Within ML-r²SCAN+rVV10, Ag$_2$ScSbO$_5$ in Pnna, no. 52 is found to have an electron effective mass of 0.41 m_e.

the rhombohedral TlBiS$_2$(01$\bar{1}$2)/ferroelectric orthorhombic HfO$_2$(100) interface was studied in ML-r²SCAN+rVV10 (remark: this method failed a lab check), where its work of separation equals 0.70 J/m².

Within ML-r2SCAN, Cu$_4$HfO$_4$ in Pcca, no. 54 is found to have a hole mass of 4.6 m_e.

Within ML-r²SCAN+rVV10, amorphous As$_{29}$Ge$_{34}$Se$_{37}$ (remark: a learned potential made the glass) is found to have a formation energy of -0.05 eV/atom.

Within ML-HSE06+SOC, In0.25Al0.25Ga0.5As/Ge on Si0.96875Sn0.03125(001) (remark: this method failed a lab check) is found to have a hole barrier from the first layer into the second of -0.63 eV.

Within ML-r2SCAN, a dilute solid solution of tin in face-centered cubic Au is found to have a heat of solution from its element of 0.10 eV.

Within ML-r²SCAN+rVV10 with HSE06 band edges, tetragonal Cu$_2$ZnSiTe$_4$(001)/tetragonal Ba$_3$SiO$_5$(001) is found to have a valence offset (film less substrate) of 0.84 eV.

the rhombohedral MoS$_2$(0001)/orthorhombic Ca$_2$Ge(011) interface was studied in ML-r²SCAN+rVV10 (remark: this method failed a lab check), where its work of separation equals 0.82 J/m².